According to ML-r2SCAN+rVV10, glassy SiO$_{2}$-Nb$_{2}$O$_{5}$ (30.7 mol% Nb$_{2}$O$_{5}$, balance SiO$_{2}$) (remark: a learned potential made the glass) has a formation energy of -2.89 eV/atom.